Machine-learning estimates, not calculations

Compound & System & Functional & Remark & Acceptor ionization energy (0/-) [eV] \\
\hline
GaSb & O$_{Sb}$-P$_{Sb}$ & ML-HSE06 & shallow levels aren't counted & 0.38 \\